1L-MoS2–a-Si0.7Sc0.3O1.85 interface by ML-r2SCAN with hybrid band edges (remark: a learned potential made the glass; this method failed a lab check) => electron barrier 2.79 eV